Estimated by a model fitted to DFT

## hexagonal Sr(0001) on a hexagonal Pt2Si3(0001) substrate
ML-predicted r2SCAN+rVV10 results
work of separation: 2.24 J/m^2

## trigonal Ta2C(0001) on a monoclinic Ta6S(10-1) substrate
ML-predicted r2SCAN+rVV10 results
work of separation: 4.45 J/m^2

## hexagonal HfB2(10-11) on a cubic ZrN(100) substrate
ML-predicted r2SCAN+rVV10 results
work of separation: 2.36 J/m^2

## Fm-3m VN(100) on P-62m TaN(10-10)
ML-predicted r2SCAN+rVV10 results
work of separation: 3.64 J/m^2

## Ca-ended CaSnO3(010)/Pt(111) interface
ML-predicted r2SCAN+rVV10 results
remark: this method failed a lab check: a work of adhesion's change between two substrates
work of separation: 1.24 J/m^2

## cubic RhSi(110) on a tetragonal ZrAl3(001) substrate
ML-predicted r2SCAN+rVV10 results
work of separation: 2.75 J/m^2

## CaO(110)/CuAu(101) interface
ML-predicted r2SCAN+rVV10 results
remark: this method failed a lab check: a work of adhesion's change between two substrates
work of separation: 1.51 J/m^2

## Fm-3m Cu(111) on P-3m1 CaCd2Sb2(10-11)
ML-predicted r2SCAN+rVV10 results
remark: this method failed a lab check: work of separation
work of separation: 1.48 J/m^2

## CaCu5-type ThIr5(11-21) on a triclinic Ca2V2O7(001) substrate
ML-predicted r2SCAN+rVV10 results
remark: this method failed a lab check: work of separation
work of separation: 2.03 J/m^2

## Im-3m V(110) on Pm-3n Nb3Sn(100)
ML-predicted r2SCAN+rVV10 results
work of separation: 4.24 J/m^2

## cubic NiMnSb(111) on an orthorhombic Co2Si(101) substrate
ML-predicted r2SCAN+rVV10 results
work of separation: 4.12 J/m^2

## LaAlO3(10−10)/Ce(001) interface
ML-predicted r2SCAN+rVV10 results
remark: this method failed a lab check: a work of adhesion's change between two substrates
work of separation: 1.55 J/m^2

## P63/mmc V2AlC(10-10) on Fm-3m InTe(100)
ML-predicted r2SCAN+rVV10 results
work of separation: 1.08 J/m^2

## C2/m Ti8Se3(001) on Pnma Ir3Si4(100)
ML-predicted r2SCAN+rVV10 results
work of separation: 3.33 J/m^2

## diamond-type C(110)/Bi(0001) interface
ML-predicted r2SCAN+rVV10 results
remark: this method failed its lab check
work of separation: 1.95 J/m^2

## P-6m2 MoP(10-10) on Pnma LaScO3(001)
ML-predicted r2SCAN+rVV10 results
remark: this method failed a lab check: work of separation
work of separation: 1.36 J/m^2